Estimated by a model fitted to DFT

Crystal, System, Theory, Remark, Location of ε(+1/0) above the valence band edge [eV]
rutile (TiO2), nearest-neighbour configuration of Si at a site normally held by Ti and substitutional B on the Ti site, estimated HSE06, shallow levels aren't counted, 0.56